Source of all values: a machine-learned model estimating the named method's output, not calculations or measurements. Some random noise has been added.

ML-estimated HSE06 predicts the binding energy (cost of moving the two defects far apart, all species neutral) for an interstitial Ru atom in the first coordination shell of one P atom in place of a host Se atom in ZnSe (F-43m) to be 2.89 eV.
Density functional theory with ML-estimated HSE06 puts the neutral-pair binding energy (positive when the pair is more stable than its separate neutral parts) for one As atom in place of a host O atom adjacent to Ti at a site normally held by Zr in ZrO2 at 0.32 eV.
Here the binding energy (energy released when two neutral defects form a neutral pair) for In occupying one Mo site and the F-on-S substitution on neighbouring sites in monolayer MoS2 is given by ML-estimated HSE06 as 2.3 eV.
Question: For one O atom in an interstitial position and interstitial Ni in adjacent positions in the bixbyite In2O3 lattice (remark: all defects neutral), what is the binding energy in ML-estimated HSE06? Answer: 2.20 eV.
This section concerns the 1NN complex of the Ca-on-In substitution with Sb on the O sublattice in In2O3, whose pair binding energy (energy of the isolated neutral defects minus that of the neutral pair) in ML-estimated HSE06 is about 1.0 eV.
For a single Ag atom replacing Y paired with an extra C atom between lattice sites at nearest-neighbour distance in bixbyite Y2O3, we find the ML-estimated HSE06 neutral-pair binding energy (positive when the pair is more stable than its separate neutral parts) to be about 3.52 eV.
When one S atom in place of a host O atom with S at a site normally held by O as its nearest neighbour in TiO2 (P42/mnm) is treated with ML-estimated HSE06, the neutral-state binding energy is 0.8 eV.
Based on ML-estimated HSE06, the neutral complex binding energy for Sb occupying one O site directly beside the Si_Y substitutional defect in bixbyite Y2O3 is estimated at about 4.96 eV.
The ML-estimated HSE06 number for the pair binding energy (neutral charge states, negative if unbound) of monolayer WSe2 containing an extra Hf atom on the monolayer and a vacancy left by a missing Se atom as nearest neighbours is 2.8 eV.
The pair dissociation energy (energy needed to split the neutral pair into isolated neutral defects) obtained with ML-estimated HSE06 for a single Si atom replacing Cd and Cr occupying one Cd site in adjacent positions in the zinc-blende CdTe lattice is 0.3 eV.
Going by ML-estimated HSE06, the neutral complex binding energy for a single P atom replacing O and a single Si atom replacing Cu in adjacent positions in the cuprite Cu2O lattice should be 0.7 eV.
We report the ML-estimated HSE06 binding energy (drop in energy from two distant neutral defects to one neutral pair) for the nearest-neighbour configuration of the Pt_i defect and Ge on the Zn sublattice in zinc-blende ZnS as 2.4 eV.
Modelling one W atom in an interstitial position directly beside Be occupying one C site in C (Fd-3m) with ML-estimated HSE06, one finds that the neutral-state binding energy is 7.85 eV.
For the first-neighbour pair formed by an extra F atom between lattice sites and the Ni_i defect in HfO2 (P21/c), the defect binding energy (pair and separate parts all uncharged, positive means bound) at the ML-estimated HSE06 level of theory is about 4.1 eV.
